formula  space group  system  method  remark  result
tetragonal Mg3Cd2Ga4Ag2Te12  I-4  -  ML-r2SCANh  without LO-TO splitting  highest-frequency Γ mode without LO–TO splitting 261 cm-1
orthorhombic Ti10Zn6Cu9Ni15  Pmm2  -  ML-r2SCAN, quasi-harmonic to first order  -  mean linear thermal expansion coefficient at 300 K from r2SCAN 11.3 ppm/K
tetragonal LaCuOS (001)/orthorhombic Ba2PdF6 (100)  -  -  ML-r2SCAN+rVV10 with HSE06 band edges  -  valence band offset of the film with respect to the substrate 2.55 eV
monoclinic Ba3PdIn3 (401)  C2/m  -  ML-RPBE  -  CO adsorption energy (RPBE) -0.84 eV
amorphous Si0.077C0.8N0.123:H (35 at.% H, 2.591 g/cc)  -  -  ML-r2SCAN+rVV10  a learned potential made the glass  formation energy per atom 0.15 eV atom⁻¹
trigonal Ca3Sb2 (0001)  P-3m1  from the bulk band edges  ML-HSE06  -  ionization energy 3.06 eV
amorphous Si83B17 oxynitride with 6% N  -  -  ML-r2SCAN+rVV10  a learned potential made the glass  mass per unit volume 2.19 g/cm^3
Zn0.9Ta0.1O1.15 gate dielectric on 4H-SiC  -  -  ML-r2SCAN with hybrid band edges  a learned potential made the glass; this method failed a lab check  conduction-edge offset (insulator relative to the semiconductor) -1.51 eV